# Estimates from a network trained on simulations (not simulated directly)

Ge covered by CaTiO3 | ML-r2SCAN with hybrid band edges (remark: a learned potential made the glass; this method failed a lab check) | electron barrier 2.13 eV
1L h-BN/PtTe interface | ML-r2SCAN+rVV10 with HSE06 band edges (remark: this method failed a lab check) | electron barrier 3.58 eV
film of Sb2S3(100) (Pnma) on SmSF(001) (P4/nmm) | ML-r2SCAN+rVV10 (remark: this method failed a lab check) | work of separation 0.33 J/m²
CdZnTe2(110) contacted by NbNi3 | ML-r2SCAN with HSE06 band edges (remark: this method failed a lab check) | electron barrier 0.46 eV
Sc3Be/HfSiO4 gate stack | ML-r2SCAN meta-GGA (remark: a learned potential made the glass; this method failed a lab check) | effective work function 3.73 eV
bilayer AlO(OH) | ML-r2SCAN+rVV10 (remark: this method failed a lab check) | work of separation 0.931 J/m²
Hf8Si5P4S (Cmcm) | ML-HSE06 hybrid DFT | predicted band gap 0.00 eV
Ir(001) on Ti-ended Ti5Si3(10−11) (Mn5Si3 structure) | ML-r2SCAN+rVV10 (remark: this method failed a lab check) | work of separation 5.68 J/m²
film of VN(100) (Fm-3m) on CsHgF3(100) (Pm-3m) | ML-r2SCAN+rVV10 (remark: this method failed a lab check) | work of separation 2.17 J/m²
Mg4GaPSe4 (Cmc21) | ML-r2SCAN+rVV10 | predicted band gap 2.26 eV
3C-Ag, single ruthenium impurity atom | ML-r2SCAN meta-GGA | heat of solution from its element 2.03 eV
Ba11ZnAg2N3 (Fmmm), neutral nitrogen monovacancy, N-rich growth conditions | ML-r2SCAN+rVV10 | formation energy 1.61 eV
GaSb0.9375P0.0625/Ga0.75Al0.25Sb interface, (001) orientation, at the in-plane lattice constant of InAs | ML-HSE06 + spin-orbit coupling (remark: this method failed a lab check) | hole barrier from the first layer into the second 0.07 eV
In0.8125Ga0.1875As0.6875P0.3125/In0.5Al0.5As0.75P0.25 interface, (001) orientation, at the in-plane lattice constant of GaAs | ML-HSE06 + spin-orbit coupling (remark: this method failed a lab check) | electron barrier from the first layer into the second 0.64 eV
a-Se-Te-Si (42 at.% Te and 15 at.% Si, balance Se) | ML-r2SCAN+D3 (remark: a learned potential made the glass) | formation energy -0.09 eV/atom
AgScS2 (P63mc) | ML-HSE06 hybrid DFT | predicted band gap 2.33 eV
Sr2NCl (R-3m), at 300 kelvin | ML-r2SCAN meta-GGA | isotopically pure lattice thermal conductivity 4.2 W/(m K)
SrMoO4 (P21/c) | ML-r2SCAN meta-GGA | shear modulus 23.5 GPa
TaNb3VAs5O25 (Imm2) | ML-HSE06 with spin-orbit coupling where it matters, over all directions | electron effective mass 2.8 m_e
Co2CuSn8Au3 (P-62m) | ML-r2SCAN meta-GGA | shear modulus 33.8 GPa
Bi3InO6 (R-3), (21-34)-oriented surface, from the bulk band edges | ML-HSE06 hybrid DFT | ionization potential 5.48 eV
amorphous phosphorus silicon zinc oxide (Si/(P+Si+Zn) = 0.4, Zn/(P+Si+Zn) = 0.19) | ML-r2SCAN+rVV10 (remark: a learned potential made the glass) | density 2.70 g/cm³
CsYZrON2 (Cc) | ML-r2SCAN+rVV10 | formation energy -2.02 eV/atom
Y2Co2Si (Immm), (100) surface | ML-r2SCAN meta-GGA | work function 3.17 eV